ML-r²SCAN gives Ca2HfO4 (No. 2) a rigidity modulus of 62 GPa.

ML-r²SCAN gives a dilute Ta solute in ruthenium (Ru) (No. 194) an enthalpy of dissolution of the solute from its elemental form of -0.71 eV.

ML-r2SCAN+rVV10 with HSE06 band edges gives Imma SiB3(110) on Immm RbO(011) a ΔEv (SiB3 relative to RbO) of -0.37 eV.

ML-r2SCAN+U gives Rb2PuO2Cl4 (No. 12) an average electron effective mass of 16.8 m_e.